Calculated results with some random noise added

approximate HSE06 gives Si on Hf's site next to Y on Hf's site in monoclinic HfO2 [P21/c] (remark: some electrons of Si_Hf–Y_Hf(-2) may be the host's own; some electrons of Si_Hf–Y_Hf(-3) may be the host's own) a thermodynamic charge transition level (-2/-3) from the valence band of 5.3 eV. approximate HSE06 gives a nearest-neighbor pair of a Na atom at an interstitial site and substitutional Zr on the Si sublattice in alpha-quartz SiO2 [P3221] an energy gain upon Zr_Si(0) + Na_i(+1) → Zr_Si–Na_i(+1) of 0.33 eV. approximate HSE06 predicts that Ga at a site normally held by Zn and the W-on-In substitution on neighbouring sites in crystalline InGaZnO4, with Ga and Zn ordered in rows (remark: Ga_Zn–W_In(+4) may not be converged; W_In(+3) may not be converged) has a reaction energy gain for Ga_Zn(+1) + W_In(+3) → Ga_Zn–W_In(+4) of -0.78 eV. approximate HSE06 gives the O interstitial with Ge on the Al sublattice as its nearest neighbour in alpha-Al2O3 [R-3c] a binding energy (positive if they attract) (between neutral defects) of 1.11 eV.